orthorhombic U2Ra2O7 (space group Imma) was studied in ML-r2SCAN+U, where its energy of formation equals -3.47 eV per atom.